Surrogate-model predictions

The (Nᵢ–C_N) defect complex in α-gallium mononitride was studied in estimated HSE06 hybrid DFT, where its binding energy of the complex for E_F at the CBM (positive = bound) equals -0.2 eV.

Within ML-predicted HSE06 hybrid DFT, the (Liᵢ–v_O) defect complex in A-lanthanum sesquioxide is found to have a binding energy of the complex for neutral pair from neutral constituents (positive = bound) of 0.46 eV.

Within surrogate HSE06 hybrid DFT, the (Fᵢ–v_C) defect complex in diamond (carbon) is found to have a binding energy of the complex for v_C⁻² + Fᵢ⁻¹ -> (v_C-Fᵢ)⁻³ (positive = bound) of 2.73 eV.

The (N_O–As_Mg) defect complex in B1 magnesium monoxide was studied in ML-HSE06 hybrid DFT, where its binding energy of the complex for E_F at the CBM (positive = bound) equals 0.31 eV.

Within ML-estimated HSE06 hybrid DFT, the (Nᵢ–Kᵢ) defect complex in 4H-carborundum (P6₃mc, #186) is found to have a binding energy of the complex for Kᵢ⁺¹ + Nᵢ⁺¹ -> (Kᵢ-Nᵢ)⁺² (positive = bound) of 0.09 eV.

Within ML-predicted HSE06 hybrid DFT, a pair made of the vanadium interstitial and P incorporated on the Si sublattice in beta-trisilicon tetranitride is found to have a binding energy of the complex for P_Si⁻¹ + vanadiumᵢ⁰ -> (P_Si-vanadiumᵢ)⁻¹ (positive = bound) of 2.69 eV.

The (Y_Zn–Sb_Zn) defect complex in zincite (zinc monoxide) was studied in estimated HSE06 hybrid DFT, where its binding energy of the complex for neutral pair from neutral constituents (positive = bound) equals -0.14 eV.

Within surrogate HSE06 hybrid DFT, the (Kᵢ–N_O) defect complex in indium gallium zinc oxide (P2/m, #10) (chemically ordered alloy) is found to have a binding energy of the complex for N_O⁻¹ + Kᵢ⁺¹ -> (N_O-Kᵢ)⁰ (positive = bound) of 0.57 eV.

Within ML-predicted HSE06 hybrid DFT, the (La_Sn–As_Sn) defect complex in tetragonal tin(II) oxide is found to have a binding energy of the complex for As_Sn⁺¹ + La_Sn⁻¹ -> (As_Sn-La_Sn)⁰ (positive = bound) of 0.62 eV.

The (v_O–Sn_Al) defect complex in alpha-aluminum(III) oxide (R3̄c, #167) was studied in ML-estimated HSE06 hybrid DFT, where its binding energy of the complex for Sn_Al⁻¹ + v_O⁻¹ -> (Sn_Al-v_O)⁻² (positive = bound) equals 2.45 eV.

The (Y_Mo–Re_Mo) defect complex in molybdenite (moly disulfide) (P6₃/mmc, #194) was studied in estimated HSE06 hybrid DFT, where its binding energy of the complex for E_F at midgap (positive = bound) equals 0.97 eV.

Within estimated HSE06 hybrid DFT, the (Nᵢ–Zr_O) defect complex in ordered Hf₀.₅Zr₀.₅O₂ (Pc, #7) (chemically ordered alloy) is found to have a binding energy of the complex for E_F at the CBM (positive = bound) of 0.68 eV.

In on Ti's site next to interstitial vanadium (V, which isn't a vacancy) in rutile TiO2 (P42/mnm) was studied in ML-HSE06 hybrid DFT, where its binding energy of the complex for E_F at midgap (positive = bound) equals 0.35 eV.

Within ML-HSE06 hybrid DFT, the (Ni_Hf–Mg_Hf) defect complex in hafnium(IV) oxide (Pca2₁, #29) is found to have a binding energy of the complex for Fermi level at the host's own trapped hole's level (positive = bound) of 0.4 eV.

Within ML-HSE06 hybrid DFT, Sb on Sn's site next to interstitial Li in rutile SnO2 (P42/mnm) is found to have a binding energy of the complex for Sb_Sn⁺¹ + Liᵢ⁺¹ -> (Sb_Sn-Liᵢ)⁺² (positive = bound) of -0.37 eV.

Within ML-HSE06 hybrid DFT, the (Na_Si–C_O) defect complex in alpha-quartz silicon(IV) oxide is found to have a binding energy of the complex for neutral pair from neutral constituents (positive = bound) of 6.52 eV.

Within ML-predicted HSE06 hybrid DFT, the (La_Ge–As_Ge) defect complex in tetragonal germanium(IV) oxide is found to have a binding energy of the complex for E_F at midgap (positive = bound) of 0.68 eV.

The (S_O–Cd_In) defect complex in bixbyite diindium trioxide (Ia3̄, #206) was studied in ML-HSE06 hybrid DFT, where its binding energy of the complex for E_F at the CBM (positive = bound) equals 0.39 eV.

The (v_N–As_N) defect complex in wurtzite aluminium nitride (P6₃mc, #186) was studied in ML-estimated HSE06 hybrid DFT, where its binding energy of the complex for neutral pair from neutral constituents (positive = bound) equals 0.94 eV.

Within surrogate HSE06 hybrid DFT, Sb on B's site next to interstitial H in h-BN (P63/mmc) is found to have a binding energy of the complex for Sb_B⁰ + Hᵢ⁺¹ -> (Sb_B-Hᵢ)⁺¹ (positive = bound) of 3.07 eV.

Within surrogate HSE06 hybrid DFT, Mg on Zr's site next to W on Zr's site in monoclinic ZrO2 (P21/c) is found to have a binding energy of the complex for Mg_Zr⁻² + W_Zr⁰ -> (Mg_Zr-W_Zr)⁻² (positive = bound) of 0.13 eV.

The (Oᵢ–Clᵢ) defect complex in c-elemental silicon was studied in ML-estimated HSE06 hybrid DFT, where its binding energy of the complex for Clᵢ⁺¹ + Oᵢ⁰ -> (Clᵢ-Oᵢ)⁺¹ (positive = bound) equals 0.72 eV.

Within estimated HSE06 hybrid DFT, Ga on Y's site next to interstitial Mn in cubic Y2O3 (Ia-3) is found to have a binding energy of the complex for Ga_Y⁻¹ + Mnᵢ⁰ -> (Ga_Y-Mnᵢ)⁻¹ (positive = bound) of 1.25 eV.

Within estimated HSE06 hybrid DFT, Sb on Ge's site next to interstitial Mn in diamond-cubic Ge (Fd-3m) is found to have a binding energy of the complex for Sb_Ge⁺¹ + Mnᵢ⁰ + e⁻ -> (Sb_Ge-Mnᵢ)⁰ (positive = bound) of 0.16 eV.

The (Na_Zn–Ga_Zn) defect complex in cubic zinc monoselenide was studied in estimated HSE06 hybrid DFT, where its binding energy of the complex for Ga_Zn⁺¹ + Na_Zn⁻¹ -> (Ga_Zn-Na_Zn)⁰ (positive = bound) equals 0.47 eV.

The (Coᵢ–Se_As) defect complex in zincblende gallium monoarsenide was studied in ML-predicted HSE06 hybrid DFT, where its binding energy of the complex for neutral pair from neutral constituents (positive = bound) equals -0.11 eV.

Within ML-estimated HSE06 hybrid DFT, the (Mo_Ga–Hf_Ga) defect complex in beta-gallium sesquioxide (C2/m, #12) is found to have a binding energy of the complex for Hf_Ga⁺¹ + Mo_Ga⁰ -> (Hf_Ga-Mo_Ga)⁺¹ (positive = bound) of 0.07 eV.

The (Niᵢ–O_F) defect complex in cubic calcium difluoride was studied in surrogate HSE06 hybrid DFT, where its binding energy of the complex for O_F⁻¹ + Niᵢ⁺¹ -> (O_F-Niᵢ)⁰ (positive = bound) equals 1.3 eV.

Within ML-predicted HSE06 hybrid DFT, the (Cuᵢ–Al_B) defect complex in cubic boron monoarsenide (F4̄3m, #216) is found to have a binding energy of the complex for Al_B⁰ + Cuᵢ⁻¹ -> (Al_B-Cuᵢ)⁻¹ (positive = bound) of 0.24 eV.

The (W_Zr–N_O) defect complex in zirconium(IV) silicate (I4₁/amd, #141) was studied in ML-predicted HSE06 hybrid DFT, where its binding energy of the complex for N_O⁺⁵ + W_Zr⁺² -> (N_O-W_Zr)⁺⁷ (positive = bound) equals -2.6 eV.

The (Niᵢ–Ca_In) defect complex in zincblende indium monophosphide (F4̄3m, #216) was studied in ML-HSE06 hybrid DFT, where its binding energy of the complex for Ca_In⁻¹ + Niᵢ⁺² -> (Ca_In-Niᵢ)⁺¹ (positive = bound) equals 0.9 eV.

A defect pair of Zn-site B and an interstitial F atom in cubic zinc sulphide was studied in surrogate HSE06 hybrid DFT, where its binding energy of the complex for B_Zn⁺¹ + Fᵢ⁻¹ -> (B_Zn-Fᵢ)⁰ (positive = bound) equals 0.86 eV.